Approximate values: calculated results with some random noise added.

This section concerns a bilayer with GaS on top of Mo0.25W0.75Se2 (remark: this method failed a lab check: barrier for holes), whose VBO (Mo0.25W0.75Se2 − GaS) in approximate r2SCAN+rVV10 with HSE06 band edges is 1.6 eV.
We report the approximate r2SCAN activation energy of diffusion for migration of the In_{Mo}–V_{Mo} pair in molybdenum (Im-3m, bcc) as 4.36 eV.
Approximate r2SCAN+rVV10 with HSE06 band edges | an orthorhombic ZrPtGe(001) contact to rhombohedral TlErS2(0001) (remark: this method failed a lab check: a barrier's change between two metals on one substrate; 4f levels left out) | barrier height ΦBp | 1.4 eV
The approximate HSE06 pairing energy (energy released on pairing) for neutral pair from neutral constituents for the H-H pair (H_{i}–H_{i}) in disilicon dinitride oxide (Cmc21) is 4.98 eV.
When the N-Ti pair (N_{O}–Ti_{Mg}) in rock-salt magnesium monoxide is treated with approximate r2SCAN, the pairing energy (energy released on pairing) for N_{O} (q = 0) + Ti_{Mg} (q = +2) → (N_{O}-Ti_{Mg}) (q = +2) is 0.11 eV.
With the approximate PBE0 functional, the E(0/4−) - E_VBM for Sr on La's site next to a vacancy of Al in rhombohedral LaAlO3 (R-3c) (remark: the host may rearrange around Sr_La–v_Al(0)) works out to 1.87 eV.
Estimated E(3−/6−) - E_VBM for the Sc-Ti pair (Sc_{Hf}–Ti_{Hf}) in hafnium(IV) oxide (Pca21) (remark: some electrons of Sc_Hf–Ti_Hf(-6) may be the host's own; Sc_Hf–Ti_Hf(-6) may not be converged) (approximate r2SCAN): 5.4 eV.
